Surrogate-model predictions

SrN2O6(110) [Pa-3] on top of GaAs(110) [F-43m] by surrogate r2SCAN+rVV10 → work of separation 0.36 J m-2
Ca2Ge(100) [Pnma] on top of CaMoO4(101) [I4_1/a] by surrogate r2SCAN+rVV10 → work of separation 1.13 J m-2
Pm-3m Ni3Si(100) on P63/m Nb3Se4(11-20) by surrogate r2SCAN+rVV10 → work of separation 2.1 J m-2
TiRe(110) [Pm-3m] on top of MoP(10-10) [P-6m2] by surrogate r2SCAN+rVV10 → work of separation 4.86 J m-2